crystal & space group & system & theory & remark & result \\
\hline
Ag6Au2Se3S & C2 & (11-1) surface plane & ML-DFT-r2SCAN & - & valence band maximum below the vacuum level 5.46 eV \\
amorphous Hf0.9B0.1O1.95/4H-SiC insulator-semiconductor interface & - & - & ML-r²SCAN with hybrid band edges & a learned potential made the glass; this method failed a lab check & CBO (Hf0.9B0.1O1.95 minus 4H-SiC) 1.00 eV \\
NiFe2Ga3 & Cmmm & (111) surface & ML-RPBE & - & RPBE ΔE_ads(*H) -0.28 eV \\
LaRh3/Ga2AsSb(001) Schottky contact & - & - & ML-r²SCAN with HSE06 band edges & this method failed a lab check & barrier height Φ_Bn 0.00 eV \\
MnRuGe & C2/m & (131) surface & ML-DFT-r2SCAN & - & E_vac − E_F 4.56 eV \\
RuGa2 & Fddd & Si(Ga) & ML-DD-RSH-CAM & further charges may be stable & (+/0) level relative to the valence band maximum 0.52 eV \\
ZnGe2VO6 & P21/c & - & ML-r²SCAN+U & - & hole effective mass m_h* 18.9 m0 \\
Y61B24Ti15 glass & - & - & ML-DFT-r2SCAN & a learned potential made the glass & formation energy 0.00 eV/atom \\
Sr2ZnV2O8 & P21/c & - & ML-DFT-HSE06 & - & high-frequency dielectric constant 3.34 \\
Ni(001)/ZrO2-ended BaZrO3(001) & - & - & ML-r²SCAN+rVV10 with HSE06 band edges & - & barrier height Φ_Bn 1.73 eV \\
Ga2Te2S & Imm2 & - & ML-r²SCAN+rVV10 & - & bulk modulus 31.3 GPa \\
ZrSeF2 & P1 & (10-1) surface plane & ML-DFT-r2SCAN & - & valence band maximum below the vacuum level 6.35 eV \\